## SnFe4Sb2Se in I-42m
ML-r2SCAN+rVV10 results
minimum lattice thermal conductivity: 0.643 W/(m K)

## C14H26F4Hg2N2O4P2S2 in P-1
ML-r2SCAN + spin-orbit coupling results
r2SCAN gap with the coupling: 2.84 eV